Calculated results with some random noise added

| crystal | symmetry | system | functional | remark | result |
|---|---|---|---|---|---|
| beta-Ga₂O₃ | C2/m | Zn on the Ga site adjacent to Li in an interstitial position | approximate HSE | - | E(2+/+) - E_VBM 0.46 eV |
| diamond-cubic Ge | Fd-3m | N on Ge's site next to a vacancy of Ge | approximate HSE | - | acceptor ionization energy (0/−) -0.16 eV |
| cubic Sc₂O₃ | Ia-3 | F on the O site adjacent to an O-site vacancy | approximate HSE | - | acceptor ionization energy (0/−) 6.05 eV |
| quartz (SiO₂) | P3₂21 | Al on the Si site adjacent to Al on the Si site | approximate HSE | - | E(−/2−) - E_VBM 3.53 eV |
| HfZrO4 | Pc | N on O's site next to Si on Hf's site, an ordered alloy | approximate HSE | N_O–Si_Hf(+5) has rearranged away from the named sites; N_O–Si_Hf(+5) may not be converged; N_O–Si_Hf(+4) has rearranged away from the named sites | E(5+/4+) - E_VBM 1.24 eV |
| ZB GaAs | - | Sn on the Ga site adjacent to Te on the As site | approximate HSE | - | E(2+/0) - E_VBM 0.95 eV |
| wurtzite AlN | - | B on the Al site adjacent to Li on the Al site | approximate HSE | the host may rearrange around B_Al–Li_Al(+1) | E(+/0) - E_VBM 0.64 eV |
| alpha-Al₂O₃ | - | C on the O site | approximate HSE | - | E(−/2−) - E_VBM 5.4 eV |